{"formula": "W2Al3Ge (0001) surface", "sg": "R-3m, rhombohedral", "xc": "an ML model of the study of adsorption in HSE06+D4 (starting from r2SCAN's structures)", "ΔE_ads of Cl (HSE06-D4) [eV]": -1.68}
{"formula": "Zr12Au4C9Bi6 (0001) surface", "sg": "P31m, trigonal", "xc": "ML-r²SCAN", "NH3 adsorption energy using the regularized-restored SCAN (r²SCAN) functional [eV]": -0.51}
{"formula": "Na2W2O7 (disodium ditungstate)", "sg": "Ima2, orthorhombic", "case": "(211) face", "xc": "an ML model of the study of adsorption in HSE06+D4 (starting from r2SCAN+rVV10's structures)", "ΔE_ads(CO) at the HSE06-D4 level [eV]": -0.73}
{"formula": "TiMnAu", "sg": "C2/c", "case": "(11-1) surface", "xc": "ML-RPBE", "adsorption energy of atomic hydrogen at the GGA-RPBE level [eV]": -0.47}
{"formula": "CuSiS", "sg": "Pmn21", "case": "(110) surface", "xc": "ML-r²SCAN", "adsorption energy E_ads of H at the r2SCAN level [eV]": 0.13}
{"formula": "Zr9AsS5 (001) surface", "sg": "Pmma, orthorhombic", "xc": "ML-BEEF-vdW, on RPBE's structures", "ΔE_ads of H* (DFT, BEEF-vdW) [eV]": -0.84}
{"formula": "Sr2Pd4Si3", "sg": "Cmce", "case": "(201) surface", "xc": "an ML model of the study of adsorption in HSE06 (starting from r2SCAN's structures)", "S adsorption energy (HSE06) [eV]": -1.97}
{"formula": "PtSbSe", "sg": "Pmn21", "case": "(110) surface", "xc": "an ML model of the study of adsorption in HSE06 (starting from r2SCAN's structures)", "F adsorption energy (HSE06) [eV]": 0.35}
{"formula": "Pd2Ga3Ge (101) surface", "sg": "P-4m2, tetragonal", "xc": "ML-r²SCAN", "OH adsorption energy using the regularized-restored SCAN (r²SCAN) functional [eV]": -0.44}
{"formula": "NbPd6Hf (001) surface", "sg": "P4/mmm, tetragonal", "xc": "ML-r²SCAN", "adsorption energy E_ads of H at the r2SCAN level [eV]": -0.61}
{"formula": "Ta7VN8 (331) surface", "sg": "Fm-3m, cubic", "xc": "ML-RPBE", "adsorption energy of atomic oxygen at the GGA-RPBE level [eV]": -1.74}
{"formula": "SrCa3GeSi (0001) surface", "sg": "R-3m, rhombohedral", "xc": "ML-RPBE", "adsorption energy of atomic hydrogen at the GGA-RPBE level [eV]": 0.13}
{"formula": "C14H18BrNOS (103) surface", "sg": "P2_1, monoclinic", "xc": "ML-RPBE", "RPBE Ead(CO) [eV]": -0.09}
{"formula": "Ni2PtZr6 (010) surface", "sg": "Immm, orthorhombic", "xc": "ML-RPBE", "RPBE Ead(OH) [eV]": -2.25}
{"formula": "Mn7GaN (112) surface", "sg": "P4mm, tetragonal", "xc": "an ML model of the study of adsorption in HSE06 (starting from r2SCAN's structures)", "H adsorption energy (HSE06) [eV]": -0.76}
{"formula": "Bi4MgTe7", "sg": "P-3m1", "case": "(0001) surface", "xc": "ML-r²SCAN", "CO adsorption energy using the regularized-restored SCAN (r²SCAN) functional [eV]": -0.17}
{"formula": "Mo5Ni2Si3 (0001) surface", "sg": "R-3m, rhombohedral", "xc": "ML-RPBE", "adsorption energy of atomic hydrogen at the GGA-RPBE level [eV]": -0.51}
{"formula": "FeTaSe3 (001) surface", "sg": "P2_1/m, monoclinic", "xc": "ML-RPBE", "RPBE Ead(OH) [eV]": 1.11}
{"formula": "InZr2Te4 (12-2) surface", "sg": "P2/m, monoclinic", "xc": "ML-r²SCAN", "HCOO adsorption energy using the regularized-restored SCAN (r²SCAN) functional [eV]": -1.92}
{"formula": "Pr2CrIr2PbW3 (10-10) surface", "sg": "P3m1, trigonal", "xc": "ML-r²SCAN", "adsorption energy E_ads of H at the r2SCAN level [eV]": -0.96}
{"formula": "Ag2O3 (silver sesquioxide)", "sg": "R-3m, rhombohedral", "case": "(0001) face", "xc": "ML-RPBE", "adsorption energy of atomic chlorine at the GGA-RPBE level [eV]": 1.01}
{"formula": "Er2Fe2Sb (101) surface", "sg": "Cc, monoclinic", "xc": "an ML model of the study of adsorption in HSE06 (starting from r2SCAN's structures)", "S adsorption energy (HSE06) [eV]": -3.27}
{"formula": "ScMgIr2", "sg": "P4/mmm", "case": "(211) surface", "xc": "ML-RPBE", "adsorption energy of atomic hydrogen at the GGA-RPBE level [eV]": -0.91}
{"formula": "Nb11WB12 (132) surface", "sg": "Imm2, orthorhombic", "xc": "an ML model of the study of adsorption in HSE06 (starting from r2SCAN's structures)", "H adsorption energy (HSE06) [eV]": -1.06}